formula, symmetry, method, bulk modulus K [GPa]
Sr4BaO5, "P6_3/mmc, #194", ML-r2SCAN+rVV10, 92
MoFeF6, "Imma, #74", ML-r2SCAN+U+rVV10, 41.5
WInO4, "Cmmm, #65", ML-r2SCAN+U, 219
Cs3IrO5, Cmcm, ML-DFT-r2SCAN, 27.4
Cu2Sc4Zr3S3, "C2/c, #15", ML-r2SCAN+rVV10, 108
Ti3Co4Ge2, P-62m, ML-DFT-r2SCAN, 178
ReSe2O6, "R3, #146", ML-DFT-r2SCAN, 29.4
RbScTe2, P63/mmc, ML-r2SCAN+rVV10, 34.8
Hf5As4, "P-3m1, #164", ML-r2SCAN+rVV10, 137
BiMgZr, "R-3m, #166", ML-r2SCAN+rVV10, 64
CdY8Se4S3, "R-3m, #166", ML-DFT-r2SCAN, 80
Ga6KO2N5, "P-4m2, #115", ML-r2SCAN+rVV10, 147